Surrogate-model predictions

At the estimated r2SCAN+rVV10 level, cubic ErSb (100) on cubic TbNiSb (110) (remark: this method failed a lab check: work of separation) shows a work of separation of 1.53 J/m². At the estimated r2SCAN+rVV10 level, antifluorite Ir$_2$P (111) on orthorhombic BaPd (010) shows a work of separation of 1.79 J/m².